formula, symmetry, case, theory, remark, result
monoclinic FrAgPS3, "C2/m, monoclinic", carriers: holes, "ML-HSE06 with spin-orbit coupling where it matters, averaged at 300 K, over all directions", -, mean hole mass in HSE06 1.3 mₑ
amorphous Si79Ta21 oxide, -, -, ML-DFT (r2SCAN), a learned potential made the glass, estimated gap with tail states 4.3 eV
Fd-3m LaNi2(100) on C2/c BiVO4(010), -, -, ML-r2SCAN+rVV10, this method failed a lab check, work of separation 2.3 J/m²
monoclinic Sr2Co2O5, "Cc, monoclinic", oxygen monovacancy, ML-DD-RSH-CAM, further charges may be stable, transition level above valence band (+1/0) 2.7 eV
trigonal CaMgZr4S8, "P-3m1, trigonal", (0001) slab, ML-DFT (r2SCAN), -, surface energy 0.5 J/m²
trigonal LiHg4AsTe3, "P-3m1, trigonal", -, ML-r2SCAN+rVV10, -, estimated band gap 0.0 eV
orthorhombic V5Ir10Pd2Rh3, "Ama2, orthorhombic", (100) slab, ML-RPBE, -, adsorption energy of CO by RPBE -1.7 eV
a-B-Bi-O (cation ratio B:Bi = 57:43), -, -, ML-r2SCAN+rVV10, a learned potential made the glass, formation energy -2.0 eV/atom
"a-Se-Ge-P (34 at.% Ge and 15 at.% P, balance Se)", -, -, ML-r2SCAN+rVV10, a learned potential made the glass, density 4.2 g/cm³
monoclinic BiGaCl4, "C2/c, monoclinic", (510) slab, ML-r2SCAN+rVV10, -, ionization potential 6.8 eV
Ag(111) on Al-ended AlB2(10−14) (aluminium diboride structure), -, -, ML-r2SCAN+rVV10, this method failed a lab check, work of separation 2.0 J/m²
amorphous Mg69Bi31 oxide, -, -, ML-DFT (r2SCAN), a learned potential made the glass, static dielectric constant 16
hexagonal ScAl3C3, "P6_3/mmc, hexagonal", hydrogen at an interstitial site, ML-r2SCAN with HSE06 band edges, further charges may be stable, transition level above valence band (+1/0) 0.7 eV
In0.1875Al0.5625Ga0.25As/Ge0.875Si0.125 heterojunction on a (110) GaAs substrate, -, -, ML-HSE06+SOC, this method failed a lab check, hole barrier from the first layer into the second -0.8 eV
trigonal Sm2O2S(0001)/cubic BaO(100) junction, -, -, ML-r2SCAN+rVV10 with HSE06 band edges, 4f levels left out, valence offset (film less substrate) 0.1 eV
Pu4ScGe12Pt6, Cm, -, ML-DFT (r2SCAN), -, plasma frequency 1.7 eV